Learned estimates of DFT results for real and hypothetical materials

ZnH20C22S6N8 (P2_1/c, no. 14) by ML-r²SCAN+rVV10 shifted to the HSE06 gap → threshold energy for direct absorption of 10 per micrometer 3.89 eV
Bi3Ta2MgSb3 (Cc, no. 9) by ML-r²SCAN shifted to the HSE06 gap → threshold energy for direct absorption of 10 per micrometer 1.04 eV
BeCd2CaO4 (I-42m, no. 121) by ML-r²SCAN shifted to the HSE06 gap → threshold energy for direct absorption of 10 per micrometer 3.57 eV
InDyS2 (R3m, no. 160) by ML-r²SCAN+rVV10 shifted to the HSE06 gap → threshold energy for direct absorption of 10 per micrometer 2.86 eV
NbNa3OF6 (P2_12_12_1, no. 19) by ML-r²SCAN shifted to the HSE06 gap → threshold energy for direct absorption of 10 per micrometer 7.21 eV
CuLaSeS (R-3m, no. 166) by ML-r²SCAN+rVV10 shifted to the HSE06 gap → threshold energy for direct absorption of 10 per micrometer 2.91 eV
V2PbBaO8 (Fmm2, no. 42) by ML-r²SCAN shifted to the HSE06 gap → threshold energy for direct absorption of 10 per micrometer 3.93 eV
WSnAg6Se8 (F-43m, no. 216) by ML-r²SCAN shifted to the HSE06 gap → threshold energy for direct absorption of 10 per micrometer 2.09 eV
YAs3O9 (Cc) by ML-r²SCAN shifted to the HSE06 gap → threshold energy for direct absorption of 10 per micrometer 6.54 eV
SrAu2Se4O16 (C2/m, no. 12) by ML-r²SCAN shifted to the HSE06 gap → threshold energy for direct absorption of 10 per micrometer 4.37 eV
Be2MgSe3 (Imm2, no. 44) by ML-r²SCAN+rVV10 shifted to the HSE06 gap → threshold energy for direct absorption of 10 per micrometer 4.96 eV
Ca3AlAs3 (Pnma) by ML-r²SCAN shifted to the HSE06 gap → threshold energy for direct absorption of 10 per micrometer 2.69 eV
AgMnCs2F12 (P6_3/mmc, no. 194) by ML-r²SCAN shifted to the HSE06 gap → threshold energy for direct absorption of 10 per micrometer 3.46 eV
BiCaNa (P-62m, no. 189) by ML-r²SCAN shifted to the HSE06 gap+SOC → threshold energy for direct absorption of 10 per micrometer 1.71 eV
GaMg (Fm-3m, no. 225) by ML-r²SCAN shifted to the HSE06 gap → threshold energy for direct absorption of 10 per micrometer 1.52 eV
Rb3Ta2VMo3O18 (Imma) by ML-r²SCAN shifted to the HSE06 gap+SOC → threshold energy for direct absorption of 10 per micrometer 4.10 eV